Cmc21 HfGeTe4(010) on F-43m TiCoSb(110) | ML-r²SCAN+rVV10 with HSE06 band edges | hole barrier from the film into the substrate 0.4 eV
tetragonal K<sub>2</sub>MgH<sub>4</sub>(001)/tetragonal Rb<sub>2</sub>HgO<sub>2</sub>(001) heterostructure | ML-r²SCAN+rVV10 with HSE06 band edges | hole barrier from the film into the substrate 0.5 eV
P-1 Nb2Se9(001) on P63/mmc LiNbO2(0001) | ML-r²SCAN+rVV10 with HSE06 band edges | hole barrier from the film into the substrate -0.9 eV
cubic Si(110)/orthorhombic Te<sub>2</sub>SO<sub>7</sub>(010) heterostructure | ML-r²SCAN+rVV10 with HSE06 band edges | hole barrier from the film into the substrate 3.1 eV